| Compound | Symmetry | Functional | Estimated VBM–CBM gap [eV] |
|---|---|---|---|
| sodium thallium bismuth fluoride NaTlBiF6 | P3, No. 143 | ML-HSE06 | 3.4 |
| KMo3O7Cl5 | C2/m | ML-r2SCAN+rVV10 | 2.2 |